Estimated by a model fitted to DFT

film of Pa(101) on Ru(0001) | ML-predicted r2SCAN+rVV10 | separation work 5.72 J/m^2
film of Nb3Ge(100) on BaH2(100) | ML-predicted r2SCAN+rVV10 (remark: this method failed a lab check: work of separation) | separation work 1.71 J/m^2
film of Rh(100) on PtCoO2(11-20) | ML-predicted r2SCAN+rVV10 | separation work 3.1 J/m^2
YAlO3(100) (orthorhombic perovskite type)/Pt(001) interface | ML-predicted r2SCAN+rVV10 (remark: this method failed a lab check: a work of adhesion's change between two substrates) | ideal work of separation (W_sep) 1.58 J/m^2
film of TiNiSn(110) on MnF2(100) | ML-predicted r2SCAN+rVV10 | separation work 1.45 J/m^2
B-terminated W2B(001) (CuAl2 type)/V(110) interface | ML-predicted r2SCAN+rVV10 (remark: this method has passed no lab check, and failed one on pairs that react) | ideal work of separation (W_sep) 5.73 J/m^2
film of BiOBr(001) on CuPN2(101) | ML-predicted r2SCAN+rVV10 | separation work 0.46 J/m^2
Tl(0001) on HfO2(111) (baddeleyite structure) | ML-predicted r2SCAN+rVV10 (remark: this method failed a lab check: a work of adhesion's change between two substrates) | ideal work of separation (W_sep) 0.5 J/m^2
Cmcm Al2TiO5(010) on Fm-3m KI(110) | ML-predicted r2SCAN+rVV10 | separation work 0.32 J/m^2
film of TiAlN2(001) [rock salt (100)] on Ca2Ta2O7(100) | ML-predicted r2SCAN+rVV10 (remark: this method failed a lab check: work of separation) | separation work 1.09 J/m^2
film of LuS(100) on Ag(110) | ML-predicted r2SCAN+rVV10 | separation work 1.41 J/m^2
film of Nb5N6(0001) on ScAuSn(110) | ML-predicted r2SCAN+rVV10 (remark: this method failed a lab check: work of separation) | separation work 2.1 J/m^2